- orthorhombic HoRhO₃(001), from the bulk band edges: ML-DFT-r2SCAN (remark: 4f levels left out) ionization energy 4.9 eV
- KLi₆(BS₃)₂F(010) (Pnma, No. 62), from the bulk band edges: ML-DFT-r2SCAN ionization energy 5.4 eV